These calculated values have been blurred a little, so none is exact

monoclinic ZrO2 (P21/c), La on Zr's site next to Nb on Zr's site / approximate HSE / binding energy (positive if bound) for La_Zr (q = -1) + Nb_Zr (q = -1) → (La_Zr–Nb_Zr) (q = -2) 0.23 eV
diamond cubic elemental silicon (Fd-3m, cubic), defect pair of a Cu interstitial and an In substitutional (Cu_i–In_Si) / approximate HSE / binding energy (positive if bound) for neutral pair from neutral constituents 1.29 eV
wurtzite gallium mononitride, defect pair of Sc at the Ga position and C at the Ga position (Sc_Ga–C_Ga) / approximate HSE / binding energy (positive if bound) for neutral pair from neutral constituents 0.61 eV
baddeleyite-type hafnium(IV) oxide, defect pair of Y at the Hf position and S at the O position (Y_Hf–S_O) / approximate HSE (remark: a level of S_O–Y_Hf may be missing) / binding energy (positive if bound) for S_O (q = +2) + Y_Hf (q = -1) → (S_O–Y_Hf) (q = +1) 0.86 eV